{"formula": "tetragonal La2CoNiSi4", "sg": "I4/mmm, tetragonal", "xc": "ML-r2SCAN meta-GGA", "colour CIELAB (L*)": 74}
{"formula": "AcScNbZn8", "sg": "Cm", "xc": "ML-r2SCAN meta-GGA", "colour CIELAB (L*)": 79}
{"formula": "tetragonal CoY4", "sg": "I4/m, tetragonal", "xc": "ML-r2SCAN meta-GGA", "colour CIELAB (L*)": 76}
{"formula": "orthorhombic O2PtSn3", "sg": "Pmm2, orthorhombic", "xc": "ML-r2SCAN meta-GGA", "colour CIELAB (L*)": 67}
{"formula": "tetragonal La3Ni2P2N3", "sg": "I4/mmm, tetragonal", "xc": "ML-r2SCAN meta-GGA", "colour CIELAB (L*)": 62}
{"formula": "tetragonal Fe8Pt", "sg": "I4/mmm, tetragonal", "xc": "ML-r2SCAN meta-GGA", "colour CIELAB (L*)": 80}
{"formula": "tetragonal Zr5Ru4Zn", "sg": "P4/mmm, tetragonal", "xc": "ML-r2SCAN meta-GGA", "colour CIELAB (L*)": 78}
{"formula": "hexagonal V6Hf2S", "sg": "P-62m, hexagonal", "xc": "ML-r2SCAN meta-GGA", "colour CIELAB (L*)": 80}
{"formula": "tetragonal V4B5Zn", "sg": "P4/mmm, tetragonal", "xc": "ML-r2SCAN meta-GGA", "colour CIELAB (L*)": 77}
{"formula": "orthorhombic Sr4Y3Sc3In18", "sg": "Immm, orthorhombic", "xc": "ML-r2SCAN meta-GGA", "colour CIELAB (L*)": 80}
{"formula": "monoclinic MgOSn3", "sg": "C2/m, monoclinic", "xc": "ML-r2SCAN meta-GGA", "colour CIELAB (L*)": 81}
{"formula": "hexagonal Sm4Co17B3", "sg": "P-6m2, hexagonal", "xc": "ML-r2SCAN meta-GGA", "colour CIELAB (L*)": 81}
{"formula": "TaNb6Cr16W", "sg": "P3m1", "xc": "ML-r2SCAN meta-GGA", "colour CIELAB (L*)": 84}
{"formula": "orthorhombic Sc4Ti4PSN6", "sg": "Cmcm, orthorhombic", "xc": "ML-r²SCAN+rVV10", "colour CIELAB (L*)": 62}
{"formula": "orthorhombic Sc4PdCu3", "sg": "Pmmm, orthorhombic", "xc": "ML-r2SCAN meta-GGA", "colour CIELAB (L*)": 69}
{"formula": "hexagonal Hf7Mn4Si7", "sg": "P-62m, hexagonal", "xc": "ML-r2SCAN meta-GGA", "colour CIELAB (L*)": 76}